Estimates, from a fitted model

For each compound: ML-estimated forbidden gap [electronvolts]; ML-estimated thermal conductivity [W/m·K]; ML-estimated formation enthalpy [eV/atom]; ML-estimated atomic volume Ω [Å³]; ML-estimated Debye temperature [kelvin]
Sr₄Mg₂Si₄WO₁₇: 4.5 2.13 -3.18 13.4 477
Sn₀.₁₂Ca₀.₈₈S: 3.2 2.57 -2.19 23 390
Cu₂.₀₃Zn₀.₉₈Cd₀.₀₆Ge₀.₆₆Si₀.₃₁Se₄: 1.5 1.87 -0.46 22 264
C₀.₉₅B₀.₀₅: 3.2 278 0.03 7.2 1450
B₁₁H₂CF₁₁: 6.5 2.21 -1.76 11.7 289
N₀.₇O₀.₃: 4.7 2.81 0.27 14.8 163
Cs₀.₁Na₀.₉YbP₂S₆: 1.8 1.26 -1.05 23 223
Pb₀.₉₆Sr₀.₀₄Te (Fm-3m, no. 225): 0.37 1.77 -0.41 33 168
GaCuTe₁.₉Se₀.₁ (I-42d, no. 122): 1.3 4.60 -0.37 27 231
Sc0.94Al0.06CuCa0.01O2: 3.9 5.1 -2.65 12.7 459
LiY(WO3)2: 1.1 4.39 -2.60 11.4 426
Li₀.₆Na₀.₄AsSe₂: 1.5 0.89 -0.62 24 202
ordered In₀.₂Ga₀.₈O: 2.6 6.0 -1.86 14.6 353
SbGaS₂Se: 1.9 1.27 -0.56 25 206
Mg₀.₈₅Mn₀.₁₅O: 5.0 8.7 -2.94 9.7 819
KTiPt2O7: 1.9 5.5 -1.55 14.1 308
KHoSe₂ (R-3m, no. 166): 3.2 2.86 -1.99 28 237
Cu₄P₂Cl₃: 2.0 0.86 -0.51 18.4 242
Fe(HSeO₃)₂: 2.9 2.27 -1.07 12.2 315
Ge₂H₆O (P2₁2₁2₁, no. 19): 5.7 3.58 -0.22 12.9 229
Cs2AgBi0.22Sb0.78Br6: 2.1 0.355 -1.23 36 139
NaAg₃TiTe₄: 1.3 0.58 -0.48 30 132
In₂FeTe₄: 0.9 1.67 -0.33 32 172
ErPtSb: 0.12 3.17 -1.27 23 256
KSbHgSe₃: 1.7 0.460 -0.56 30 137
Cu₁.₉₆Zn₀.₉₉Ge₀.₂₈Si₀.₇₄Se₃.₉₂S₀.₀₈: 1.8 1.74 -0.49 21 272
Sr₄O₃: 1.1 1.74 -2.50 24 269
In₂As₃O₉: 4.0 3.67 -1.60 14.3 301
SnCN₂ (Fm-3m, no. 225): 2.3 7.3 0.24 15.2 270
As₃Br₉Hg₉Tc₂Te₁₂: 1.4 0.384 -0.33 31 125
CsSe: 2.0 0.69 -1.15 44 123
BaGa₂O₄ (barium gallate) (Cccm, no. 66): 5.0 3.63 -2.58 15.6 355